These notes report only estimates from a machine-learned model of what the named methods would give, not calculations or measurements. Some random noise has been added.

The surrogate HSE06 pairing energy (isolated neutral defects minus neutral pair, positive if bound) for the first-neighbour pair formed by one Cl atom in place of a host S atom and F substituting for S in bulk 2H-WS2 is about 0.7 eV.
The surrogate HSE06 value of the pair dissociation energy (energy needed to split the neutral pair into isolated neutral defects) for SiGe (F-43m) with a single Pd interstitial sitting right next to interstitial Ru is 1.1 eV.
For In on a host lattice site and the Hf interstitial on neighbouring sites in germanium (remark: all defects neutral), we find the surrogate HSE06 defect-defect binding energy to be about 1.5 eV.
For the segregation energy for one P atom in place of a host Si atom at the buried interface of Pt3Ga-covered Si(001) (remark: an idealized interface), the surrogate r2SCAN value is about -1.1 eV.
In surrogate HSE06, the total neutral-cluster binding energy associated with a vacant site bordered by two Al and two Ga in substitutional positions in Si (Fd-3m) is 4.75 eV.
